At the ML-r²SCAN+rVV10 level, NpH3CMnO5 (P-1, triclinic) shows an electron effective mass of 19.1 m_e.
According to ML-r2SCAN meta-GGA, B2F4S (C2, monoclinic) has an electron effective mass of 1.13 m_e.
According to ML-r²SCAN+rVV10, Li8Pu3TcBr24 (C2/c) has an electron effective mass of 17.9 m_e.
At the ML-r2SCAN meta-GGA level, LiGaMoO5 (C2/c) shows an electron effective mass of 1.25 m_e.
At the ML-r2SCAN meta-GGA level, MgHf(BO3)2 (R-3) shows an electron effective mass of 2.17 m_e.
According to ML-r²SCAN+rVV10, CoP8H10C8N12 (C2/m, monoclinic) has an electron effective mass of 16.1 m_e.
According to ML-r2SCAN meta-GGA, AuCl4KO12 (R3c, rhombohedral) has an electron effective mass of 15.9 m_e.
At the ML-r²SCAN+rVV10 level, AuBr7Rb2 (I4/mmm, tetragonal) shows an electron effective mass of 0.35 m_e.